Machine-learning estimates (not simulated directly):

Compound & Symmetry & Case & Method & Result \\
\hline
O6 Ru1 W1 & P2$_{1}$ & - & ML-r2SCAN+rVV10 & min. plasma freq. 0.66 eV \\
KLiPbO3 & C2/m & - & ML-r2SCAN with spin–orbit coupling & conduction-band spin splitting 0.0 meV \\
K2ZrSe3 & P21/m & - & ML-r2SCAN+rVV10 & binding energy per atom relative to free atoms (SOC included) 4.15 eV per atom \\
O11 Sc2 Sn4 Sr1 & Pmm2 & - & ML-r²SCAN & constant-volume specific heat (Cv, 298 K) 0.430 kJ/(kg K) \\
Nd4GeO8 & Pnma & at 300 K & ML-r²SCAN & % of heat-carrying phonon scattering from 4ph processes 8.6 \\
C$_{7}$H$_{8}$BBrO$_{3}$ & P$\bar{1}$ & - & ML-r2SCAN+rVV10 & atomic volume 10.07 Å^3/atom \\
Ti2Zn11Rh11 & Pmmn & - & ML-r²SCAN & average interband ε₂ between 800 and 2500 nm 34.8 \\
TlSb3O4Cl2 & R-3c & - & ML-r²SCAN & hole eff. mass (c direction) 2.28 m_0 \\
Ag3 Br2 I4 Y1 & C2 & - & ML-r2SCAN+rVV10 shifted to the HSE06 gap & Abbe number (ν$_{d}$) 16.8 \\
Ge1 Ni3 Si4 Sr2 & P$\bar{4}$m2 & - & ML-r²SCAN & min. plasma freq. 2.61 eV \\
Pd3 Rh1 Ti4 & P4/mmm & - & ML-r²SCAN & energy of the lowest-lying plasmon 10.8 eV \\
CrNi3O4 & P1 & - & ML-r2SCAN+rVV10 & magnetic polarization J 0.002 T \\